Estimates, from a fitted model

For each compound: ML-estimated fundamental band gap [eV]; ML-estimated thermal conductivity [W/(cm K)]; ML-estimated highest Γ-point phonon frequency [cm⁻¹]; ML-estimated Youngs modulus [GPa]
Ir$_2$O$_8$ScV = 0.9 0.073 844 197
Pb0.2Ba0.8Se = 2.1 0.0096 136 58
InO$_2$Rb = 3.6 0.0419 493 126
Bi3BSeO9 = 3.1 0.0115 1127 75
B$_2$Ga$_{0.98}$In$_{0.02}$Se$_4$ = 2.2 0.0304 850 40.2
Ge4S3O = 1.7 0.0150 583 46.9
Si0.98Ge0.02O2 = 8.5 0.053 1178 92
BK$_3$N$_2$ = 2.8 0.0246 1667 32.6